A machine-learned model estimated all of the following values to approximate the stated functional; they are not calculations or measurements. Some random noise has been added.

In ML-HSE06 hybrid DFT, the binding energy (positive if they attract) (between neutral defects) associated with the complex formed by titanium at the indium position and interstitial manganese (Ti$_\text{In}$–Mn$_\text{i}$) in bixbyite In$_2$O$_3$ (Ia$\bar{3}$) is about 0.3 eV.
The entry for the H_{O}–Ba_{Mg} complex in magnesium oxide (Fm-3m) records the ML-HSE06 hybrid DFT Eb (positive if bound) for neutral pair from neutral constituents as about 1.04 eV.
Estimated binding energy (neutral pair relative to its separate neutral parts, positive if bound) for one niobium atom adsorbed on the sheet and substitutional aluminum on the W site in adjacent positions in the WS2 monolayer lattice (ML-HSE06 hybrid DFT): 2.40 eV.
Method: ML-HSE06 hybrid DFT; property: pair binding energy (neutral defects, energy released on pairing); structure: the Cl_O–C_i center in magnesium oxide (Fm-3m); value: 3.04 eV.
Evaluating the binding energy (positive if they attract) (between neutral defects) for the P_O–S_i center in tetragonal SrTiO3 (I4/mcm, #140) with ML-HSE06 hybrid DFT gives 2.0 eV.
ML-HSE06 hybrid DFT | a vacancy–Pd defect pair (V_Ti–Pd_Ti) in tetragonal SrTiO3 | complex binding energy for neutral defects (positive means attraction) | about 0.31 eV
